ML-r2SCAN+rVV10 gives the (001) surface of NaPb4S5 (space group Immm) a work function Φ of 4.99 eV.
ML-r²SCAN predicts that Ca<sub>3</sub>ScCo<sub>4</sub> (space group P4/mmm, no. 123) has an E<sub>f</sub> of 0.12 eV/atom.